monoclinic Zn8WTe7O32 [C2]
functional: ML-DFT (r2SCAN)
mean linear thermal expansion at 300 K: 8 ppm/K

rhombohedral Y20Co3Ge2P6Ru [R3]
functional: ML-r2SCAN, quasi-harmonic to first order
mean linear thermal expansion at 300 K by r2SCAN: 10 10⁻⁶/K

rhombohedral HfBe2 [R-3m]
functional: ML-DFT (r2SCAN)
mean linear thermal expansion at 300 K: 9 ppm/K

tetragonal GaCu3Si3Au5 [P4mm]
functional: ML-r2SCAN, quasi-harmonic to first order
mean linear thermal expansion at 300 K by r2SCAN: 17 10⁻⁶/K